Approximate values from a learned model

We ran ML-r2SCAN+rVV10 on a TiW(111) [Fd-3m] [bcc (111)]/SrMg2Sb2(10-11) [P-3m1] stack and found that its interface dipole potential is 0.7 eV.

When Tm10NiIr4Pt3W2 (Pmma) is calculated with ML-r2SCAN, the elastic constant C13 is 102 GPa.

We ran ML-r2SCAN+rVV10 on LiMg2AgAs2 (I-42d) and found that its estimated minimum direct band gap is 1.1 eV.

We ran ML-r2SCAN and r2SCAN+rVV10 on RbAu3Te2 (P-3m1) and found that its vibrational part of the static dielectric constant is 3.5.

We ran ML-r2SCAN on Sr3ZrCr3CuS10 (Cm) and found that its energy separation between the two highest valence bands is 0.14 eV.

When HfP4O12 (C2/c) is calculated with ML-r2SCAN, the estimated minimum direct band gap is 5.9 eV.

When Y4GaSb (P4/mcc) is calculated with ML-r2SCAN, the electrical resistivity times electron MFP is 33 ×10⁻¹⁶ Ω m².

When Na2SrPaF8 (I-4m2) is calculated with ML-r2SCAN shifted to the HSE06 gap, the 589 nm birefringence is 0.008.

We ran ML-r2SCAN+rVV10 with HSE06 band edges on a Sc antisite on the Te site in Na3La2ScTe2Se4 (P31m) (in the growth that favours it most) (remark: further charges may be stable) and found that its formation energy E_f of the defect with charge +1 for a Fermi level at the top of the valence band is 0.7 eV.

We ran ML-r2SCAN+rVV10 shifted to the HSE06 gap on K2Al4GeSiAs2 (P3m1) and found that its direct absorption onset at α = 10 μm⁻¹ is 2.4 eV.

When HfGa2Pt3 (P-4m2) is calculated with ML-r2SCAN, the figure of merit ρλ along the optimal transport axis is 15 ×10⁻¹⁶ Ω m².

When the (001) surface of SnS (Cmcm) is calculated with ML-r2SCAN+rVV10, the mean tensile surface stress (τ11 + τ22)/2 is 0.0 N/m.